Estimates for ideal, clean interfaces

crystal & functional & remark & result \\
\hline
cubic TaN (100)/cubic TbAs (100) stack & ML-r²SCAN+rVV10 & - & ideal work of separation (W$_{sep}$) 1.37 J/m² \\
cubic AuZn (111)/cubic LaTe (100) stack & ML-r²SCAN+rVV10 & - & ideal work of separation (W$_{sep}$) 1.53 J/m² \\
monoclinic Hf$_{2}$Te (001)/cubic TmIn$_{3}$ (110) stack & ML-r²SCAN+rVV10 & - & ideal work of separation (W$_{sep}$) 1.23 J/m² \\
CuPd (110)/LiNbO$_{3}$ (11$\bar{2}$0) interface & ML-r²SCAN+rVV10 & this method failed a lab check: a work of adhesion's change between two substrates & separation work 0.94 J/m² \\